Surrogate-model predictions

According to estimated HSE06, the P_Zn-Si_Zn pair in zinc-blende ZnSe [F-43m] has a neutral complex dissociation energy of 1.04 eV.

At the ML-predicted HSE06 level, F at an interstitial site paired with the Bi-on-C substitution at nearest-neighbour distance in diamond (C) shows a binding energy (positive if they attract) (between neutral defects) of 5.44 eV.

At the ML-estimated HSE06 level, the Br_O-Ni_i complex in rutile SnO2 shows a pair binding energy at total charge +1 of 0.26 eV.

According to ML-estimated HSE06, barium in place of one hafnium atom paired with the hafnium vacancy in monoclinic HfO2 [P21/c] has a binding energy of the pair in charge state -2 of 2.23 eV.

According to estimated HSE06, the In_Al-V_N pair in wurtzite AlN [P63mc] has a binding energy (positive if they attract) (In_Al(0) + v_N(+1) → In_Al–v_N(+1)) of 0.83 eV.

At the surrogate HSE06 level, one Mg atom in place of a host C atom directly beside Pt on the C sublattice in 4H-SiC shows a binding energy with pair and constituents neutral of 2.03 eV.

At the ML-predicted HSE06 level, a nearest-neighbor pair of a Na interstitial and B in place of one Ce atom in ceria (CeO2) shows a pair binding energy (B_Ce(+1) + Na_i(+1) → B_Ce–Na_i(+2)) of 0.79 eV.

At the estimated HSE06 level, Sb on the Si sublattice directly beside a single Pd atom replacing Si in silicon shows a E_B (neutral) of 0.85 eV.

According to ML-estimated HSE06, S at a site normally held by O immediately neighbouring a single F interstitial in wurtzite ZnO has a defect-pair binding energy for S_O(0) + F_i(+1) → S_O–F_i(+1) of 1.62 eV.

At the surrogate HSE06 level, one Sr atom in place of a host Sn atom and an interstitial Be atom on neighbouring sites in litharge-type SnO shows a binding energy (positive if they attract) (between neutral defects) of 0.01 eV.

According to ML-predicted HSE06, a N_O substitution paired with a Nb_Si substitution in hafnon, HfSiO4 has a binding energy of the complex formed via N_O(0) + Nb_Si(+1) → N_O–Nb_Si(+1) of 0.27 eV.

At the ML-estimated HSE06 level, the Sc-on-Ga substitution paired with the Ga-on-As substitution at nearest-neighbour distance in zinc-blende GaAs shows a binding energy with pair and constituents neutral of 0.32 eV.

At the ML-HSE06 level, the P_In-Ni_i complex in bixbyite In2O3 [Ia-3] shows a binding energy, neutral complex from neutral partners of 1.23 eV.

At the ML-HSE06 level, C on O's site next to interstitial O in α-quartz SiO2 shows a charge-conserving binding energy for C_O(0) + O_i(0) → C_O–O_i(0) of 4.55 eV.

According to ML-predicted HSE06, an interstitial Ge atom in the first coordination shell of the S_Ge substitutional defect in zinc-blende SiGe (an ordered alloy) has an association energy for S_Ge(+1) + Ge_i(0) → S_Ge–Ge_i(+1) of 1.38 eV.

According to ML-predicted HSE06, an O atom at an interstitial site beside a Zr_Ca substitution in cubic CaF2 has an association energy for Zr_Ca(+1) + O_i(-2) → Zr_Ca–O_i(-1) of 1.48 eV.

At the ML-predicted HSE06 level, Mo on Al's site next to Nb on La's site in rhombohedral LaAlO3 shows an association energy for Mo_Al(+2) + Nb_La(+2) → Mo_Al–Nb_La(+4) of -0.29 eV.

At the ML-HSE06 level, a nearest-neighbor pair of sulfur at an oxygen site and calcium on the aluminum site in α-Al2O3 shows a charge-conserving binding energy for Ca_Al(-1) + S_O(+2) → Ca_Al–S_O(+1) of 1.78 eV.

According to surrogate HSE06, the Sr_In-V_In pair in InGaZnO4 [P2/m] (an ordered alloy) has a binding energy (positive if they attract) (Sr_In(-1) + v_In(-2) → Sr_In–v_In(-3)) of -0.13 eV.

According to ML-HSE06, the Na_Si-Ti_Si pair in beta-Si3N4 [P63/m] has a binding energy (positive if they attract) (between neutral defects) of 0.52 eV.

At the surrogate HSE06 level, O on Sr's site next to Te on O's site in antiferrodistortive SrTiO3 shows a binding energy of the pair in charge state -2 of 1.72 eV.

According to ML-predicted HSE06, the nearest-neighbour pair of the Hf-on-O substitution and a single H interstitial in HfZrO4 [Pc] (an ordered alloy) has a charge-neutral pair binding energy of 2.53 eV.

At the ML-HSE06 level, the K_Cd-V_Cd pair in cubic CdTe shows a binding energy (positive if they attract) (K_Cd(-1) + v_Cd(0) → K_Cd–v_Cd(-1)) of 0.67 eV.

At the estimated HSE06 level, a complex of a Li atom occupying a Ga site and an O atom at an interstitial site in monoclinic Ga2O3 shows an energy gain upon Li_Ga(-1) + O_i(+1) → Li_Ga–O_i(0) of 1.99 eV.